Estimates, from a fitted model

Each compound, then its ML-estimated enthalpy of formation from the elements [eV atom⁻¹]
Mn23U6 = -0.11
U1.3Ti1.7O6 = -3.5
USi2O6 = -3.3
O6Th = -1.6